Surrogate-model predictions

compound	functional	remark	work of separation [J/m²]
FeAl$_3$Si$_2$(110) (Pbcn)/alumina(0001) (R$\bar{3}$c) junction	ML-estimated r2SCAN+rVV10	this method failed a lab check: work of separation	1.8
Fd-3m TiW(110) [bcc (110)] on P-31m Ta2N(0001)	ML-estimated r2SCAN+rVV10	-	5.3
titanium trialuminide (112) (I4/mmm)/molybdenum dioxide (101) (P4$_2$/mnm) junction	ML-estimated r2SCAN+rVV10	-	2.9
iron diselenide (001) (Pnnm)/bismuth tantalate (100) (Pnna) junction	ML-estimated r2SCAN+rVV10	-	1.4
Ti$_2$GaC(0001) (P6$_3$/mmc)/dititanium carbide (111) (Fd$\bar{3}$m) junction	ML-estimated r2SCAN+rVV10	-	5.4
magnesium(0001) bonded to Li-ended lithium aluminate (101)	ML-estimated r2SCAN+rVV10	this method failed a lab check: a work of adhesion's change between two substrates	0.6
Ia-3 Y2O3(110) on F-43m AlSb(110)	ML-estimated r2SCAN+rVV10	-	0.9
rubidium chloride (100) (Fm$\bar{3}$m)/Rb$_2$PtC$_2$(10$\bar{1}$0) (P$\bar{3}$m1) junction	ML-estimated r2SCAN+rVV10	-	0.2
Pmmn Cu3Ge(001) on Fm-3m TaN(100)	ML-estimated r2SCAN+rVV10	-	2
R-3m Pt3Te4(0001) on I4/m Ta4N5(001)	ML-estimated r2SCAN+rVV10	-	1.2
V(110) on B-ended W2B(001) (CuAl2 structure)	ML-estimated r2SCAN+rVV10	this method has passed no lab check, and failed one on pairs that react	5.7
Ti$_4$O$_5$(101) (I4/m)/Zr$_2$InN(0001) (P6$_3$/mmc) junction	ML-estimated r2SCAN+rVV10	-	3.1
Pnma SrHfO3(010) on P-4m2 AlInAs2(112) [zincblende (110)]	ML-estimated r2SCAN+rVV10	-	1
Nb$_2$Se(001) (C2/m)/cobalt aluminide (111) (Pm$\bar{3}$m) junction	ML-estimated r2SCAN+rVV10	-	2.5
ruthenium diboride (110) (Pmmn)/sodium bifluoride (01$\bar{1}$2) (R$\bar{3}$m) junction	ML-estimated r2SCAN+rVV10	this method failed a lab check: work of separation	0.7
beryllium telluride (110) (F$\bar{4}$3m)/YCuO$_2$(11$\bar{2}$0) (P6$_3$/mmc) junction	ML-estimated r2SCAN+rVV10	-	1
potassium hexachlorostannate (110) (Fm$\bar{3}$m)/lanthanum vanadate (001) (P2$_1$/c) junction	ML-estimated r2SCAN+rVV10	-	0.3
niobium diarsenide (001) (C2/m)/copper tantalum selenide (110) (P$\bar{4}$3m) junction	ML-estimated r2SCAN+rVV10	this method failed a lab check: work of separation	1.1
BaMg$_2$As$_2$(0001) (P$\bar{3}$m1)/zinc sulfide (0001)A (P6$_3$mc) [4H polytype] junction	ML-estimated r2SCAN+rVV10	-	0.5
Sr$_3$Ti$_2$O$_7$(001) (I4/mmm)/lithium chloride (100) (Fm$\bar{3}$m) junction	ML-estimated r2SCAN+rVV10	-	0.5
Cu3Au(111) on TiN(001) (rock salt structure)	ML-estimated r2SCAN+rVV10	this method has passed no lab check, and failed one on pairs that react	1.8
vanadium monoboride (010) (Cmcm)/TmAu(110) (Pm$\bar{3}$m) junction	ML-estimated r2SCAN+rVV10	-	3.4
PdCoO$_2$(0001) (R$\bar{3}$m)/tantalum pentoxide (100) (C2/c) junction	ML-estimated r2SCAN+rVV10	this method failed a lab check: work of separation	2.2
molybdenum phosphide (10$\bar{1}$1) (P$\bar{6}$m2)/MgO$_2$H$_2$(0001) (P$\bar{3}$m1) junction	ML-estimated r2SCAN+rVV10	this method failed a lab check: work of separation	0.5
lithium hexafluorozirconate (10$\bar{1}$0) (P$\bar{3}$1m)/strontium cyanamide (11$\bar{2}$0) (R$\bar{3}$m) junction	ML-estimated r2SCAN+rVV10	-	0.5
VTc(100) (Pm$\bar{3}$m)/Zr$_3$AlN(021) (Cmcm) junction	ML-estimated r2SCAN+rVV10	-	5.2
TmAu(110) (Pm$\bar{3}$m)/thorium dioxide (110) (Fm$\bar{3}$m) junction	ML-estimated r2SCAN+rVV10	this method failed a lab check: work of separation	1.6
YAg(110) (Pm$\bar{3}$m)/YPt$_2$(110) (Fd$\bar{3}$m) junction	ML-estimated r2SCAN+rVV10	-	3
aluminum(001) bonded to TaN-ended ditantalum nitride ($\bar{1}$2$\bar{1}$1)	ML-estimated r2SCAN+rVV10	this method has passed no lab check, and failed one on pairs that react	3.1
V$_6$Si$_5$(010) (Ibam)/Cu$_3$Au(100) (Pm$\bar{3}$m) junction	ML-estimated r2SCAN+rVV10	-	3.6
cerium(001) bonded to diamond-structured carbon(001)	ML-estimated r2SCAN+rVV10	this method failed its lab check	3.8
CuAu(101) bonded to strontium fluoride (110)	ML-estimated r2SCAN+rVV10	this method failed a lab check: a work of adhesion's change between two substrates	0.5